Rough figures, taken from calculations and perturbed at random.

The table lists the approximate DFT (r2SCAN) transition level above valence band (0/-1) for a Ga-for-Zr substitution (Ga_{Zr}) in monoclinic ZrO2 (P2_1/c, #14) as 0.32 eV.
For a N-for-O substitution (N_{O}) in alpha-Al2O3 (R-3c, #167), we find the approximate PBE0 transition level above valence band (0/-1) to be about 3.21 eV.
We consider the Ge–N complex (Ge_{Al}–N_{O}) in alpha-Al2O3, for which the approximate PBE0 transition level above valence band (0/-2) is about 7.18 eV.
In approximate PBE0, the transition level above valence band (-1/-3) associated with interstitial H next to interstitial O in α-quartz SiO2 (P3221) (remark: H_i–O_i(-3) may not be converged; at or just beyond a band edge in HSE06) is about 8.2 eV.
Here the transition level above valence band (-3/-4) for the Ti–O complex (Ti_{Hf}–O_{i}) in monoclinic HfO2 (P2_1/c, #14) is given by approximate PBE0 as about 5.93 eV.
For the F–N complex (F_{O}–N_{O}) in zircon (ZrSiO4), we find the approximate hybrid DFT (HSE06) transition level above valence band (+2/+1) to be about 1.06 eV.
[approximate hybrid DFT (HSE06)] The transition level above valence band (+1/0) for C on O's site next to S on O's site in alpha-quartz SiO2 (P3221) is about 3.38 eV.
[approximate DFT (r2SCAN)] The transition level above valence band (+2/+1) for the Ba–Cu complex (Ba_{Hf}–Cu_{i}) in monoclinic HfO2 is about 0.63 eV.
We consider the C–vacancy complex (C_{N}–Vac_{N}) in aluminum nitride AlN, for which the approximate hybrid DFT (HSE06) transition level above valence band (-1/-2) is 4.4 eV.
